Output of a DFT surrogate for real and hypothetical materials (not first-principles results)

| Crystal | Method | Remark | Bond length (mean) [angstrom] |
|---|---|---|---|
| melt-quenched amorphous Si12B22Te49S17 (at.%) | ML-r2SCAN+rVV10 | a learned potential made the glass | 2.38 |
| melt-quenched amorphous Ta45Sb5Te36S14 (at.%) | ML-r2SCAN+rVV10 | a learned potential made the glass | 2.73 |
| melt-quenched amorphous (B2O3)0.439(SiO2)0.446(WO3)0.115 | ML-r2SCAN+rVV10 | a learned potential made the glass | 1.52 |
| melt-quenched amorphous (BaO)0.71(Nb2O5)0.29 | ML-r2SCAN+rVV10 | a learned potential made the glass | 2.47 |
| melt-quenched amorphous (Nb2O5)0.527(HfO2)0.473 | ML-r2SCAN+rVV10 | a learned potential made the glass | 2.01 |
| melt-quenched amorphous (SiO2)0.818(Al2O3)0.105(SrO)0.077 | ML-r2SCAN+rVV10 | a learned potential made the glass | 1.76 |
| amorphous Au64Si36 oxynitride with 7% N | ML-r2SCAN+rVV10 | a learned potential made the glass | 2.01 |
| amorphous In56Zr18Sc13Y13 oxide | ML-r2SCAN+rVV10 | a learned potential made the glass | 2.16 |
| amorphous Co45Ta41La14 oxide | ML-r2SCAN+rVV10 | a learned potential made the glass | 2.09 |
| amorphous Si66Lu34 oxide | ML-r2SCAN+rVV10 | a learned potential made the glass | 1.90 |
| a-Fe66Mo28La6 (at.%) | ML-DFT-r2SCAN | a learned potential made the glass | 2.75 |
| amorphous Hf50Zr31Nb19 oxide | ML-r2SCAN+rVV10 | a learned potential made the glass | 2.10 |
| melt-quenched amorphous Zr0.46Sc0.31La0.23O0.9N0.55 | ML-r2SCAN+rVV10 | a learned potential made the glass | 2.23 |
| a-Ni65Co19Fe5B11 (at.%) | ML-DFT-r2SCAN | a learned potential made the glass | 2.43 |
| melt-quenched amorphous (PbO)0.773(Lu2O3)0.227 | ML-r2SCAN+rVV10 | a learned potential made the glass | 2.28 |
| amorphous Sr96Ga4 oxide | ML-r2SCAN+rVV10 | a learned potential made the glass | 2.51 |
| melt-quenched amorphous Si54H46 (density 1.725 g/cm³) | ML-r2SCAN+rVV10 | a learned potential made the glass | 2.34 |
| melt-quenched amorphous (SiO2)0.817(Al2O3)0.124(P2O5)0.059 | ML-r2SCAN+rVV10 | a learned potential made the glass | 1.64 |
| melt-quenched amorphous Si89N11 (density 2.411 g/cm³) | ML-r2SCAN+rVV10 | a learned potential made the glass | 2.26 |
| melt-quenched amorphous Al2O3–ZrO2–SiO2 (69.5 mol% Al2O3, 18.6 mol% ZrO2, 11.9 mol% SiO2) | ML-r2SCAN+rVV10 | a learned potential made the glass | 1.85 |
| melt-quenched amorphous (SnO2)0.536(SiO2)0.372(Ga2O3)0.093 | ML-r2SCAN+rVV10 | a learned potential made the glass | 1.91 |
| amorphous Ti62Al38 oxide | ML-r2SCAN+rVV10 | a learned potential made the glass | 1.90 |
| melt-quenched amorphous P35C65 (at.%, density 3.042 g/cm³) | ML-r2SCAN+rVV10 | a learned potential made the glass | 1.76 |
| melt-quenched amorphous Si81H15C4 (density 1.643 g/cm³) | ML-r2SCAN+rVV10 | a learned potential made the glass | 2.36 |
| melt-quenched amorphous (ZnO)0.61(GeO2)0.39 | ML-r2SCAN+rVV10 | a learned potential made the glass | 1.91 |
| melt-quenched amorphous SrO–Al2O3 (94.2 mol% SrO, 5.8 mol% Al2O3) | ML-r2SCAN+rVV10 | a learned potential made the glass | 2.48 |
| melt-quenched amorphous Ge25Sb11Se64 (at.%) | ML-r2SCAN+rVV10 | a learned potential made the glass | 2.45 |
| a-Cu50Ta31P19 (at.%) | ML-DFT-r2SCAN | a learned potential made the glass | 2.67 |
| amorphous Pt69Al31 oxide | ML-r2SCAN+rVV10 | a learned potential made the glass | 1.98 |
| melt-quenched amorphous SiO2–Y2O3 (89.5 mol% SiO2, 10.5 mol% Y2O3) | ML-r2SCAN+rVV10 | a learned potential made the glass | 1.79 |
| melt-quenched amorphous (HfO2)0.532(Al2O3)0.253(SiO2)0.169(Sc2O3)0.045 | ML-r2SCAN+rVV10 | a learned potential made the glass | 1.96 |
| melt-quenched amorphous (SiO2)0.464(TiO2)0.345(Y2O3)0.113(Al2O3)0.077 | ML-r2SCAN+rVV10 | a learned potential made the glass | 1.92 |